ML estimates for known or invented materials (not calculations):

[ML-r2SCAN+rVV10] double-layer TiTaS4 (remark: this method failed a lab check): work of separation = 0.339 J/m²
[ML-r2SCAN+rVV10] amorphous silicon boron aluminum oxide (Si0.55B0.33Al0.12O1.775) (remark: a learned potential made the glass): formation energy = -2.85 eV/atom
[ML-r2SCAN+U and HSE06] CaMg14CuO16 in Pmmm: electronic permittivity = 3.15
[ML-r²SCAN] MgMn7S8 in P63/mmc: predicted band gap = 1.59 eV
[ML-r2SCAN+rVV10] double-layer Pt2CsSe3 (remark: this method failed a lab check): work of separation = 0.372 J/m²
[ML-r²SCAN] Sc8ZrN6 in C2/m, (20-1)-oriented surface: surface energy = 1.57 J/m²
[ML-r2SCAN+rVV10 with HSE06 band edges] orthorhombic Pd3S(001) on a hexagonal AlN(10-10) substrate (remark: this method failed a lab check): electron barrier = 3.39 eV
[ML-r²SCAN] amorphous In15Si22Te63 (remark: a learned potential made the glass): static dielectric constant = 14.4
[ML-r²SCAN] Ba2Ca3Si7 in P-62m: predicted band gap = 0.00 eV
[ML-r²SCAN] CaGdGaH8 in P1: shear modulus = 26.6 GPa
[ML-r²SCAN] MgRh2Ga2 in P4/mbm, (101) surface: work function = 4.19 eV
[ML-HSE06 on a learned potential's paths] CdSiP2 in I-42d, Va_Cd migration, ion charge: 2, path: the easiest: migration barrier = 0.74 eV
[ML-r²SCAN] P in I4_1/amd, dilute limit of Co doping: heat of solution from its element = 0.08 eV
[ML-r²SCAN] DyGa3(BO3)4 in R32 (remark: without LO-TO splitting): top optical phonon = 1332 cm⁻¹
[ML-r2SCAN+rVV10] CuCrSnS4 in Imma, (110)-oriented surface, from the bulk band edges: ionization potential = 5.64 eV
[ML-r2SCAN+U] Cs4RbBeF7 in P2/m, T/K = 300: isotopically pure lattice thermal conductivity = 0.54 W/(m K)
[ML-HSE06+SOC] interface of Ga0.5In0.5P with AlSb0.5625As0.4375 grown on Si(001) (remark: this method failed a lab check): electron barrier from the first layer into the second = -0.23 eV
[ML-HSE] Sc2TeSe2 in Immm, P_Se defect (remark: further charges may be stable): transition level above valence band (+1/0) = 0.01 eV
[ML-r²SCAN] HfNi2Si2 on an AlGaAs2(001) substrate: interface energy = 1.07 J/m²
[ML-r²SCAN] La3Mg2Au3Tl in Amm2: shear modulus = 23.9 GPa
[ML-r²SCAN] Cr6Fe7 in R-3m, (01-18)-oriented surface: surface energy = 2.44 J/m²
[ML-r2SCAN+rVV10] HfMgAlF9 in Cm: shear modulus = 40.8 GPa
[ML-HSE] LuNaO2 in R-3m, (21-34)-oriented surface, from the bulk band edges: ionization potential = 5.47 eV
[ML-r²SCAN] HfNb2ON4 in Cmc2_1 (remark: without LO-TO splitting): top optical phonon = 843 cm⁻¹